Estimates for ideal, clean interfaces

P21/m TaSe3(001) on Im-3m Fe(111) by surrogate r2SCAN+rVV10 -> ideal work of separation (W_sep) 2.3 J/m^2
S-terminated Ti₂SC(0001) (211 MAX structure) covered by Ba(110) by surrogate r2SCAN+rVV10 (remark: this method has passed no lab check, and failed one on pairs that react) -> separation work 2.35 J/m^2
Fm-3m Pb(111) on Pbcn Rh2S3(100) by surrogate r2SCAN+rVV10 (remark: this method failed a lab check: work of separation) -> ideal work of separation (W_sep) 1.31 J/m^2
tetragonal FePd(101)/tetragonal Rb₂HgO₂(001) by surrogate r2SCAN+rVV10 (remark: this method failed a lab check: work of separation) -> ideal work of separation (W_sep) 0.46 J/m^2
P-6m2 NbN(10-11) on Fm-3m Rh(100) by surrogate r2SCAN+rVV10 -> ideal work of separation (W_sep) 4.73 J/m^2
trigonal Co₂AlSi₂(011̄1)/orthorhombic PdS₂(001) by surrogate r2SCAN+rVV10 (remark: this method failed a lab check: work of separation) -> ideal work of separation (W_sep) 0.96 J/m^2
orthorhombic HfSi(210)/tetragonal HfO₂(001) by surrogate r2SCAN+rVV10 (remark: this method failed a lab check: work of separation) -> ideal work of separation (W_sep) 1.77 J/m^2
hexagonal V₂AlC(0001)/hexagonal MgMoN₂(0001) by surrogate r2SCAN+rVV10 (remark: this method failed a lab check: work of separation) -> ideal work of separation (W_sep) 2.48 J/m^2
B-terminated MgB₂(101̄4) (aluminium diboride structure) covered by Be(0001) by surrogate r2SCAN+rVV10 (remark: this method has passed no lab check, and failed one on pairs that react) -> separation work 2.21 J/m^2
Pnma SrRuO3(010) on P-4m2 Si3Ge(110) [diamond structure (100)] by surrogate r2SCAN+rVV10 (remark: this method failed a lab check: work of separation) -> ideal work of separation (W_sep) 2.93 J/m^2
W(110) (Im3̄m)/cubic NdHg(110) by surrogate r2SCAN+rVV10 -> ideal work of separation (W_sep) 3 J/m^2
cubic HoTe(100)/orthorhombic CuSe₂(101) by surrogate r2SCAN+rVV10 -> ideal work of separation (W_sep) 1.36 J/m^2
hexagonal Mg(101̄0)/tetragonal NbP(101) by surrogate r2SCAN+rVV10 -> ideal work of separation (W_sep) 2.18 J/m^2
Ta(110) on MoO2(100) (tugarinovite structure) by surrogate r2SCAN+rVV10 (remark: this method has passed no lab check, and failed one on pairs that react) -> separation work 3.45 J/m^2
cubic RbCaF₃(110)/monoclinic BaBiO₃(101̄) by surrogate r2SCAN+rVV10 -> ideal work of separation (W_sep) 1.28 J/m^2
R-3 CaMgC2O6(10-14) on I-42d CuBSe2(110) by surrogate r2SCAN+rVV10 -> ideal work of separation (W_sep) 0.4 J/m^2
R-3 Zn2SiO4(11-20) on I-43d Bi4Si3O12(110) by surrogate r2SCAN+rVV10 -> ideal work of separation (W_sep) 1.24 J/m^2
P63/mmc Ti2InN(0001) on R-3m CaCN2(11-20) by surrogate r2SCAN+rVV10 (remark: this method failed a lab check: work of separation) -> ideal work of separation (W_sep) 1.35 J/m^2
I4/mmm Ba2HfS4(110) on P-1 Bi4O7(010) by surrogate r2SCAN+rVV10 -> ideal work of separation (W_sep) 0.28 J/m^2
cubic NdZn(110)/rhombohedral NaRhO₂(101̄4) by surrogate r2SCAN+rVV10 (remark: this method failed a lab check: work of separation) -> ideal work of separation (W_sep) 2.6 J/m^2
hexagonal YGa₂(101̄1)/rhombohedral CaPtF₆(011̄2) by surrogate r2SCAN+rVV10 (remark: this method failed a lab check: work of separation) -> ideal work of separation (W_sep) 3.35 J/m^2
cubic TaRuSb(110)/monoclinic SrBiO₃(101̄) by surrogate r2SCAN+rVV10 -> ideal work of separation (W_sep) 3.73 J/m^2
I4/mmm In(001) on Pnma Pt2Ge3(201) by surrogate r2SCAN+rVV10 -> ideal work of separation (W_sep) 1.67 J/m^2
cubic LuS(100)/cubic NbN(100) by surrogate r2SCAN+rVV10 -> ideal work of separation (W_sep) 1.56 J/m^2